Machine-learning estimates, not calculations

| compound | method | remark | work of separation [J/m²] |
|---|---|---|---|
| Hf5Si3(10-10) grown on ZrB2(0001) | ML-predicted r²SCAN+rVV10 | - | 5.36 |
| Cu(100) grown on SrCaSn(100) | ML-predicted r²SCAN+rVV10 | this method failed a lab check: work of separation | 1.26 |
| Pm-3m ScPt3(100) on I41/a BaMoO4(001) | ML-predicted r²SCAN+rVV10 | this method failed a lab check: work of separation | 1.38 |
| P-43m Cu3TaSe4(110) on Fm-3m HgF2(100) | ML-predicted r²SCAN+rVV10 | - | 0.95 |
| SnF4(001) grown on CaSe(100) | ML-predicted r²SCAN+rVV10 | - | 0.55 |
| Rh(111)/orthorhombic perovskite-structured LaScO3(100) interface | ML-predicted r²SCAN+rVV10 | this method failed a lab check: a work of adhesion's change between two substrates | 1.64 |
| Fm-3m KH(110) on Cmcm Sr3Sn2O7(100) | ML-predicted r²SCAN+rVV10 | - | 0.68 |
| Ti3Ge(110) grown on Sc3InN(110) | ML-predicted r²SCAN+rVV10 | - | 2.23 |
| Cr2AlC(0001) grown on Th(100) | ML-predicted r²SCAN+rVV10 | - | 3.39 |
| HoTl(111) grown on cubic C(111) | ML-predicted r²SCAN+rVV10 | this method failed a lab check: work of separation | 3.42 |
| Cu(001)/cubic perovskite-structured SrVO3(110) interface | ML-predicted r²SCAN+rVV10 | this method has passed no lab check, and failed one on pairs that react | 1.15 |
| LaPd3(110) grown on SrIn2P2(10-10) | ML-predicted r²SCAN+rVV10 | this method failed a lab check: work of separation | 1.78 |
| Nb3Ge(110) grown on SrWO4(112) | ML-predicted r²SCAN+rVV10 | this method failed a lab check: work of separation | 1.59 |
| Pt3Ge(112) grown on K(110) | ML-predicted r²SCAN+rVV10 | - | 1.72 |
| R-3m RbLaO2(10-14) on P21/m HfSe3(001) | ML-predicted r²SCAN+rVV10 | - | 0.51 |
| Er(0001) grown on InBr(010) | ML-predicted r²SCAN+rVV10 | this method failed a lab check: work of separation | 1.76 |
| Ni3Si(111) grown on HfIr3(111) | ML-predicted r²SCAN+rVV10 | - | 4.62 |
| V5Si3(101) grown on CuSe2(010) | ML-predicted r²SCAN+rVV10 | - | 3.06 |
| Pt(001)/Si-terminated W5Si3-structured Mo5Si3(110) interface | ML-predicted r²SCAN+rVV10 | this method has passed no lab check, and failed one on pairs that react | 4.42 |
| ScPt3(100) grown on Cu2ZnSnSe4(100) | ML-predicted r²SCAN+rVV10 | this method failed a lab check: work of separation | 2.37 |
| ScGe2(021) grown on Pt2Si(112) | ML-predicted r²SCAN+rVV10 | - | 2.4 |
| Pt3Sn(111)/HfO2(101) (tetragonal zirconia type) interface | ML-predicted r²SCAN+rVV10 | this method failed a lab check: a work of adhesion's change between two substrates | 0.94 |
| Y2BiO2(001) grown on CaTiO3(010) | ML-predicted r²SCAN+rVV10 | this method failed a lab check: work of separation | 2.93 |
| PdSb2(111) grown on ilmenite-type CaSnO3(0001) | ML-predicted r²SCAN+rVV10 | this method failed a lab check: work of separation | 0.85 |